Surrogate-model predictions

β-gallium(III) oxide, (N_i–N_i) defect complex; surrogate HSE06 hybrid DFT (remark: shallow levels aren't counted); transition level below conduction band (+1/0) 2.16 eV